These notes report only estimates from a machine-learned model of what the named methods would give, not calculations or measurements. Some random noise has been added.

The surrogate HSE06 result for the binding energy (cost of moving the two defects far apart, all species neutral) of a complex of an added Al atom on top of the layer and a single Ga atom replacing Te at nearest-neighbour separation in ML MoTe2 is about 1.4 eV.
Evaluating the complex binding energy (sum of the two neutral formation energies minus that of the neutral pair) for one B atom adsorbed on the sheet as a nearest neighbour of the La-on-W substitution in ML WSe2 with surrogate HSE06 gives 2.36 eV.
In this work, the binding energy (positive if they attract) (between neutral defects) for Cl on O's site next to interstitial Cu in ceria (CeO2) (Fm-3m) at the surrogate HSE06 level is 0.4 eV.
Going by surrogate r²SCAN+rVV10, the work of separation after relaxation for a film of Sc(0001) on TaN-terminated Ta2N(11-21) with Cl impurities at 9.8e14 cm⁻² at the interface (remark: this method has passed no lab check, and failed one on pairs that react) should be 0.9 J m-2.
